A fitted model's guesses for real and hypothetical materials (not calculations)

Calculations on Ca2PdH4 [Pnma] with ML-r2SCAN meta-GGA yield a shear modulus of 31.1 GPa. Calculations on Im-3m Nb (100)/Fd-3m ZnGa2O4 (111) with ML-r2SCAN+rVV10 (remark: this method failed a lab check) yield a work of separation of 3.34 J/m².